About these data: all values are estimated by a machine-learned model of the named method and are neither calculated nor measured. Some random noise has been added.

The surrogate HSE result for the binding energy (> 0 is attractive) for neutral pair from neutral constituents of Li on Ge's site next to interstitial S in zinc-blende SiGe (F-43m, an ordered alloy) is 2.85 eV.
The surrogate HSE data give the binding energy (positive = bound) for neutral pair from neutral constituents for the chromium–lithium complex (Cr_i–Li_i) in Ge as 0.90 eV.
This section concerns interstitial Ag bound to a vacancy whose nearest neighbours include two S in silicon-I, whose capture energy (drop in energy on adding one neutral interstitial to the neutral cluster) in surrogate HSE is 3.6 eV.
With surrogate HSE, the binding energy of the complex (neutral pair from neutral constituents, positive means attraction) for a defect pair of an interstitial F atom and an interstitial Nb atom in Si is 0.80 eV.
With exchange and correlation described by surrogate HSE, the binding energy (positive if they attract) (between neutral defects) for the Mo–Mo complex (Mo_i–Mo_Si) in Si-I is 2.0 eV.
In surrogate HSE, the binding energy of the added interstitial associated with an extra vanadium atom between lattice sites trapped by a monovacancy with four Bi substituted in its first shell in diamond cubic silicon (Fd-3m) (remark: all defects neutral) is 0.3 eV.
With surrogate HSE, the E_bind for neutral defects (energy cost of separating the pair) for a Pd(i)-Re(Ge) pair in diamond-cubic Ge is 1.48 eV.
Based on surrogate HSE, the trapping energy (energy released when the neutral cluster binds one more neutral interstitial) for the vacancy-dopant cluster Sn3V in silicon-I with an interstitial Fe atom attached is estimated at 1.71 eV.
The table lists the surrogate HSE binding energy (positive if they attract) (between neutral defects) for the chlorine–yttrium complex (Cl_i–Y_Si) in diamond cubic Si as 2.5 eV.
Turning to vanadium on Si's site next to interstitial vanadium in diamond cubic Si (Fd-3m), the surrogate HSE binding energy (positive if they attract) (between neutral defects) amounts to about 2.3 eV.
In surrogate HSE, the interstitial detachment energy (cost of moving the added interstitial far from the cluster, all species neutral) associated with interstitial Nb held at a vacant site bordered by one Mg in substitutional positions in diamond-cubic Ge (Fd-3m) is about 2.21 eV.
At the surrogate HSE level, the total binding energy (energy released on assembling the neutral cluster from isolated neutral defects) for a single InC3V defect in germanium (Ge) is 1.17 eV.
